We used a machine-learned model to estimate what the named method would give for every value below; these are not calculations or measurements. Some random noise has been added.

Turning to an extra C atom between lattice sites at the buried interface of PtIn2-covered Si(001) (remark: an idealized interface), the ML-estimated r2SCAN dopant segregation energy (positive if the dopant prefers the semiconductor interior to every interface site) amounts to -1.6 eV.
Question: For a single Nb interstitial in the first coordination shell of Ge on the Ga sublattice in GaAs, what is the neutral-pair binding energy (positive when the pair is more stable than its separate neutral parts) in ML-estimated HSE06? Answer: 0.4 eV.
Going by ML-estimated HSE06, the pair binding energy (energy of the isolated neutral defects minus that of the neutral pair) for SiGe containing a single Ge vacancy and the F_Ge substitutional defect as nearest neighbours should be 1.9 eV.
For a system consisting of the Au(001)/rhombohedral trifluoride-type AlF3(01-12) junction incorporating P at 8.3 atoms per nm² (remark: not checked against measurements), the ML-estimated r2SCAN relaxed interfacial work of separation is 0.1 J/m².
ML-estimated HSE06 puts the pair binding energy (neutral charge states, negative if unbound) for Pt on the Sn sublattice and one S atom in place of a host O atom side by side in litharge-type SnO at 1.42 eV.
Q: What is the ML-estimated HSE06 incremental binding energy (separate cluster and interstitial minus the combined complex, all neutral) for a single Ti interstitial trapped by a dopant-vacancy complex of composition As2V in Si? A: 2.86 eV.
The predicted defect-pair binding energy for Ge with an interstitial Pt atom sitting right next to one Ru atom in an interstitial position (remark: all defects neutral), using ML-estimated HSE06, is 1.70 eV.
We report the ML-estimated r2SCAN work of separation after relaxation for Ir(001) bonded to Ta3N5(011) (pseudobrookite structure) with C at 0.75 monolayer coverage in between (remark: not checked against measurements) as about 1.4 J/m2.
With ML-estimated r2SCAN, the relaxed adhesion energy (work per area to split the interface, minimized over which surface keeps the impurity) for Al(111) bonded to LaB6(111) (calcium hexaboride structure) with 1/2 ML of F in between (remark: not checked against measurements) is 0.7 J/m².
The interfacial work of separation obtained with ML-estimated r2SCAN for Au(001) deposited over a sheet density of 3.4e14 O atoms per cm² on Ru-ended caesium chloride-type RuSi(111) (remark: not checked against measurements) is about 1.3 J/m2.
The ML-estimated r2SCAN+rVV10 value of the relaxed interfacial work of separation for TaN-ended ε-Fe2N-type Ta2N(-12-11) coated with Sr(111), with 4.9e14 B atoms per square centimetre at the boundary (remark: this method has passed no lab check, and failed one on pairs that react) is 2.32 J/m².
In this work, the binding energy (separated minus paired, all defects neutral) for BN (F-43m) containing Br occupying one N site and the Cl_i defect as nearest neighbours at the ML-estimated HSE06 level is 3.5 eV.
The separation energy per unit area (after relaxation, impurity kept on the side that minimizes the energy) obtained with ML-estimated r2SCAN+rVV10 for the Os(0001)-on-Al2O3(0001) (corundum structure) interface carrying N at a coverage of 0.38 ML (remark: this method failed a lab check: a work of adhesion's change between two substrates) is 1.3 J/m2.
The binding energy (energy released when two neutral defects form a neutral pair) for H at a site normally held by S paired with one Si atom in place of a host Mo atom at nearest-neighbour distance in monolayer MoS2, according to ML-estimated HSE06, is 1.65 eV.
What does ML-estimated HSE06 give for the sequential binding energy (energy with which the preformed neutral cluster holds one further neutral interstitial) of Si (Fd-3m) containing Zn at an interstitial site attached to a monovacancy with three Zn substituted in its first shell? 3.2 eV.
When a pair of adjacent defects in GaN (P63mc) comprising the Br_N substitutional defect and vanadium on the Ga sublattice is treated with ML-estimated HSE06, the pair binding energy (neutral charge states, negative if unbound) is 0.87 eV.
Our ML-estimated r2SCAN estimate of the separation energy per unit area (after relaxation, impurity kept on the side that minimizes the energy) for the Cu(111)/MgGa2O4(001) (spinel structure) interface with F at a coverage of 0.67 ML (remark: not checked against measurements) is 0.8 J/m².
